ZrMg2SiB in I4mm was studied in ML-r2SCAN, where its plasma frequency equals 4.46 eV. Y6IrP2S3 in Pmmm was studied in ML-r2SCAN, where its plasma frequency equals 2.75 eV. hexagonal FeSbPt10 in P-62m, No. 189 was studied in ML-r2SCAN, where its plasma frequency equals 3.62 eV. Within ML-r2SCAN, tetragonal SnCuHf in P4/nmm, No. 129 is found to have a plasma frequency of 3.92 eV. triclinic Ni10MgBaGe6 in P-1, No. 2 was studied in ML-r2SCAN, where its plasma frequency equals 2.74 eV. orthorhombic SiSn2Bi9 in Pmmn, No. 59 was studied in ML-r2SCAN+rVV10, where its plasma frequency equals 4.62 eV. MgMo2Cr2 in Cmcm was studied in ML-r2SCAN, where its plasma frequency equals 2.50 eV. orthorhombic GaAuPdRh in Pmmm, No. 47 was studied in ML-r2SCAN, where its plasma frequency equals 4.69 eV. Within ML-r2SCAN, tetragonal Zn2CrY3 in P4/mmm, No. 123 is found to have a plasma frequency of 3.08 eV. tetragonal Ga4Pd3Ba in P4/mmm, No. 123 was studied in ML-r2SCAN, where its plasma frequency equals 5.37 eV. orthorhombic Pt3Ir3SnNiCu4Hf3 in Pmmm, No. 47 was studied in ML-r2SCAN, where its plasma frequency equals 3.29 eV. monoclinic Cu9Y3Ba6O20 in P21/m, No. 11 was studied in ML-r2SCAN, where its plasma frequency equals 1.92 eV. orthorhombic Ca2N3 in Pnna, No. 52 was studied in ML-r2SCAN+rVV10, where its plasma frequency equals 1.93 eV. Within ML-r2SCAN, orthorhombic Pt9In6Nb6ScHf6 in Pbam, No. 55 is found to have a plasma frequency of 2.33 eV. Ba2CaPd4Sn3 in P-4m2 was studied in ML-r2SCAN, where its plasma frequency equals 3.41 eV. Within ML-r2SCAN+rVV10, orthorhombic Dy3La9AsC3Se8 in Immm, No. 71 is found to have a plasma frequency of 2.78 eV. Within ML-r2SCAN, LaMnCuN in P4/nmm is found to have a plasma frequency of 2.42 eV. Within ML-r2SCAN, trigonal Ir6Ag2Mg28CaSr3 in P-3m1, No. 164 is found to have a plasma frequency of 3.40 eV. Within ML-r2SCAN, tetragonal Zr2HfMg in P4/mmm, No. 123 is found to have a plasma frequency of 3.81 eV. rhombohedral In3NiTa2 in R-3m, No. 166 was studied in ML-r2SCAN, where its plasma frequency equals 3.23 eV. orthorhombic Os3Ti2Si in Cmmm, No. 65 was studied in ML-r2SCAN, where its plasma frequency equals 2.01 eV. Within ML-r2SCAN, Sc12Ru6Ge in P-62m is found to have a plasma frequency of 1.80 eV. ZrSiTe in P4/nmm was studied in ML-r2SCAN+rVV10, where its plasma frequency equals 3.44 eV. Within ML-r2SCAN, cubic calcium telluride in Pm-3m, No. 221 is found to have a plasma frequency of 2.55 eV. Within ML-r2SCAN, orthorhombic GaCu3Zn in Cmcm, No. 63 is found to have a plasma frequency of 8.11 eV. Y5SnTe4 in I4/mmm was studied in ML-r2SCAN+rVV10, from the Fermi surface, where its mean plasma frequency equals 3.92 eV. Within ML-r2SCAN, Mg4Au2In in R3m is found to have a plasma frequency of 5.69 eV. monoclinic ZnAl2Ge2 in C2/m, No. 12 was studied in ML-r2SCAN, where its plasma frequency equals 4.22 eV. Within ML-r2SCAN, monoclinic Zn3Ag5Y4 in Pm, No. 6 is found to have a plasma frequency of 3.39 eV. Within ML-r2SCAN, orthorhombic Sc3Ni4Hf in Fmmm, No. 69 is found to have a plasma frequency of 4.33 eV. Within ML-r2SCAN, Ti14Si17PdPt7 in P-1 is found to have a plasma frequency of 1.97 eV. hexagonal Ga9Co2Ba in P6/mmm, No. 191 was studied in ML-r2SCAN, where its plasma frequency equals 3.04 eV.